## ordered In2Ge0.5Si0.5Te [I-42m]
ML-r2SCAN+rVV10 results
bulk elastic modulus: 45.8 GPa

## La3AsO7 [Cmcm], (130) slab
ML-r2SCAN+rVV10 results
valence band maximum below the vacuum level: 5.22 eV

## GeHg [P4/mmm]
ML-r²SCAN results
bulk elastic modulus: 59 GPa

## UTiTa2O10 [Fddd]
ML-r²SCAN results
ε(0): 36.7

## Bi(0001) contact to phosphorene monolayer
ML-r2SCAN+rVV10 with HSE06 band edges results
remark: this method failed a lab check
electron barrier height: 0.48 eV

## ordered Ba0.75Ca0.25RaV4N8 [P-31m]
ML-r²SCAN results
ε(0): 20.6

## CaBi2S4 [P21/c], (100) surface
ML-r²SCAN results
*CH3 adsorption energy ΔE from r2SCAN: 1.27 eV

## ScBeAgO3 [Cm]
ML-r2SCAN+rVV10, without spin-orbit coupling, over all directions results
conduction-band effective mass: 0.68 m₀

## Y3AlN2 [P41]
ML-r2SCAN+rVV10 results
bulk elastic modulus: 107 GPa

## amorphous Ni73Mo23B4
ML-r²SCAN results
remark: a learned potential made the glass
energy of formation from the elements: 0.09 eV per atom

## Nb3Se [I4/mmm]
ML-r²SCAN results
ρ(300 K): 34.8 micro-ohm cm

## tetragonal ZrS(001)/TiSi2(010) (Cmcm) stack
ML-r2SCAN+rVV10 results
remark: this method failed a lab check
separation work: 1.71 J/m²

## TlIBr [I4/mmm]
ML-r2SCAN+rVV10 results
mh*: 1.15 m₀

## NiKCsCl4 [I4mm]
ML-r²SCAN results
conduction-band effective mass: 4.1 m₀

## InAlSb2 [I-42d], Mn on In's site
ML-HSE06 results
remark: further charges may be stable
(+1/0) charge transition level above the VBM: 0.01 eV

## Au2Ga2Cd3Zn12Rb6S22 [P1], V(S), growth conditions most conducive to defect formation
ML-r2SCAN+rVV10 with HSE06 band edges results
remark: further charges may be stable
formation energy with the Fermi level at midgap: 1.94 eV